Machine-learning estimates for possibly hypothetical materials (not calculations):

ML-DFT (r2SCAN) run on HfMg5N5 [C2/m], Hf and Mg on each other's sites, charge: 0 finished: energy to exchange two nearby atoms = 0.46 eV
ML-DFT (r2SCAN) run on CuMgCoO3 [P21/m], Mg and Cu on each other's sites, charge: 0 finished: energy to exchange two nearby atoms = 1.57 eV
ML-r2SCAN+rVV10 run on Sc2SeS2 [C2/m, No. 12], Sc–Se exchange defect, charge: 0 finished: energy to exchange two nearby atoms = 7.23 eV
ML-DFT (r2SCAN) run on PbGe2O6 [C2/m], Pb and Ge on each other's sites, charge: 0 finished: energy to exchange two nearby atoms = 2.65 eV
ML-DFT (r2SCAN) run on Hf3VN4 [Pm-3m, No. 221], Hf–V exchange defect, charge: 0 finished: energy to exchange two nearby atoms = 0.22 eV
ML-DFT (r2SCAN) run on HfAu [Pmma, No. 51], Au–Hf exchange defect, charge: 0 finished: energy to exchange two nearby atoms = 1.79 eV
ML-DFT (r2SCAN) run on VMo3B4 [Pm-3m, No. 221], V–Mo exchange defect, charge: 0 finished: energy to exchange two nearby atoms = -0.06 eV
ML-DFT (r2SCAN) run on Ba3Al2F12 [Pnnm, No. 58], Al–Ba exchange defect, charge: 0 finished: energy to exchange two nearby atoms = 4.35 eV
ML-DFT (r2SCAN) run on ScNiAl4 [Pmma, No. 51], Al–Sc exchange defect, charge: 0 finished: energy to exchange two nearby atoms = 1.67 eV
ML-DFT (r2SCAN) run on Na4SeSO8 [I4/m, No. 87], Na–S exchange defect, charge: 0 finished: energy to exchange two nearby atoms = 5.76 eV
ML-DFT (r2SCAN) run on Y2(GeN2)3 [C2/m, No. 12], Ge–N exchange defect, charge: 0 finished: energy to exchange two nearby atoms = 4.96 eV
ML-DFT (r2SCAN) run on Os3Co7 [Im-3m, No. 229], Co–Os exchange defect, charge: 0 finished: energy to exchange two nearby atoms = -0.20 eV
ML-r2SCAN+rVV10 run on AgAsSe2 [P3m1, No. 156], Se–As exchange defect, charge: 0 finished: energy to exchange two nearby atoms = 1.18 eV
ML-DFT (r2SCAN) run on MoAl4C3 [P6_3/mmc, No. 194], Mo–C exchange defect, charge: 0 finished: energy to exchange two nearby atoms = 5.20 eV
ML-DFT (r2SCAN) run on Pt3As [Pm-3m, No. 221], Pt–As exchange defect, charge: 0 finished: energy to exchange two nearby atoms = 0.93 eV
ML-DFT (r2SCAN) run on SrIn [Fdd2, No. 43], In–Sr exchange defect, charge: 0 finished: energy to exchange two nearby atoms = 2.22 eV
ML-DFT (r2SCAN) run on Ca2LuN [Cmcm], Ca and Lu on each other's sites, charge: 0 finished: energy to exchange two nearby atoms = 0.70 eV
ML-r2SCAN+U run on Sr6Mn3RuO14 [Amm2], Mn and Sr on each other's sites, charge: 0 finished: energy to exchange two nearby atoms = 4.74 eV
ML-DFT (r2SCAN) run on BaOs4Si4 [I4/m, No. 87], Os–Si exchange defect, charge: 0 finished: energy to exchange two nearby atoms = 2.96 eV
ML-DFT (r2SCAN) run on YMnNiP2 [I-4m2, No. 119], P–Y exchange defect, charge: 0 finished: energy to exchange two nearby atoms = 5.28 eV
ML-DFT (r2SCAN) run on Si7ZrO16 [I-4m2, No. 119], Si–Zr exchange defect, charge: 0 finished: energy to exchange two nearby atoms = 3.48 eV
ML-DFT (r2SCAN) run on Ti2NbGe6 [Immm, No. 71], Ti–Nb exchange defect, charge: 0 finished: energy to exchange two nearby atoms = 0.09 eV
ML-DFT (r2SCAN) run on YMg6Ga5Ni3Ir7Rh [P2/m, No. 10], Rh–Ir exchange defect, charge: 0 finished: energy to exchange two nearby atoms = -0.23 eV
ML-DFT (r2SCAN) run on Ta4Ge3AsPd4 [I4/m], Ge and Pd on each other's sites, charge: 0 finished: energy to exchange two nearby atoms = 1.28 eV
ML-DFT (r2SCAN) run on YScSiGe [Cmcm], Si and Sc on each other's sites, charge: 0 finished: energy to exchange two nearby atoms = 3.80 eV
ML-r2SCAN+rVV10 run on NaRh6S9 [C2/m, No. 12], Na–Rh exchange defect, charge: 0 finished: energy to exchange two nearby atoms = 2.28 eV
ML-DFT (r2SCAN) run on Hf2Zr3Si4 [P21/c], Zr and Hf on each other's sites, charge: 0 finished: energy to exchange two nearby atoms = 0.27 eV
ML-DFT (r2SCAN) run on Ca3TeO6 [P2_1/c, No. 14], Ca–Te exchange defect, charge: 0 finished: energy to exchange two nearby atoms = 5.81 eV
ML-r2SCAN+rVV10 run on SiSe2 [I-42d, No. 122], Si–Se exchange defect, charge: 0 finished: energy to exchange two nearby atoms = 4.61 eV
ML-DFT (r2SCAN) run on wurtzite-stannite Cu2ZnSiSe4, Cu–Zn exchange defect, charge: 0 finished: energy to exchange two nearby atoms = 0.18 eV
ML-DFT (r2SCAN) run on Hf3Zn10Pb2O20 [Fd-3m, No. 227], Zn–Hf exchange defect, charge: 0 finished: energy to exchange two nearby atoms = 0.85 eV
ML-DFT (r2SCAN) run on MgSiN2 [Pna2_1, No. 33], Si–Mg exchange defect, charge: 0 finished: energy to exchange two nearby atoms = 3.45 eV